Properties predicted by machine learning for possibly hypothetical materials (not simulated directly)

We ran ML-r2SCAN+rVV10 with HSE06 band edges on a P63/mmc Ti2AlC (0001)/F-43m InAs (100) stack (remark: this method failed a lab check) and found that its electron barrier is -0.17 eV.
When a P63/mmc Tm (0001)/P4/nmm BiOI (001) stack is calculated with ML-r2SCAN+rVV10 with HSE06 band edges (remark: this method failed a lab check; 4f levels left out), the electron barrier is -0.58 eV.